Ca3VPd12 (R3) | ML-r²SCAN (remark: probably metallic, and in good metals electrons carry most of the heat) | κ_min: 0.727 W/m·K
AgIn3O4 (P4_2/m) | ML-r²SCAN | equivalent Debye temperature for the first phonon frequency moment: 521 K
YZn3Si2Pd6 (Cmme) | ML-r²SCAN | bulk modulus B: 146 GPa
FrCa2Ni2F9 (R3m) | ML-r²SCAN+U | in-plane (ab) hole effective mass: 13.4 m₀
titanium(IV) fluoride (TiF4) (I4_1/a), 300 K | ML-r²SCAN+U | four-phonon percentage of the total scattering rate of heat-carrying phonons: 22.1
Na30GaZrO32 (P4/mmm) | ML-r²SCAN | DOS effective mass md* of the conduction band: 5.5 m₀
BaGa12Sn3 (P4/mmm) | ML-r²SCAN | optical reflectivity R at 650 nm: 79.1 %
YCu4Pd (F-43m) | ML-r²SCAN | total density of states (TDOS) at EF: 0.61 per eV per atom